Estimates, from a fitted model

Columns: ML-estimated energy gap [electron volts]; ML-estimated volume per atom [Å^3]
Na2ZrF2(SeO3)2: 4.73 14.40
AsIO0.2Se0.8: 1.72 30.1
Ba8In4P10Sr: 1.07 29.7
YAs2H18C6Cl3: 4.38 12.14
Lu0.8Ho0.2VO4: 3.69 12.98
Zn0.3Ga0.7P0.5S0.5: 2.45 20.4
Cl0.6Br0.4: 2.53 30.2
orthorhombic Ba0.99Sr0.01Ag2GeSe4 (space group I222, orthorhombic): 1.53 26.5
Ge4S0.1Te0.9Se3: 0.81 24.6
Ni5P2O12: 1.53 10.21
CsGePrS4: 3.29 28.1
SrYCu0.98Ag0.02Te3: 1.40 29.2
Sr2GaAsO6: 3.77 11.49
ZnBi2S4: 1.37 24.5
LiZnGdO3: 4.71 11.80
K2ZnGeTe4: 1.22 32.1